ML estimates for materials that may not exist (not simulated directly).

ML-r2SCAN+rVV10 predicts that Ba16NiPd3Pt4 in C2/m has a bulk modulus B of 15.6 GPa.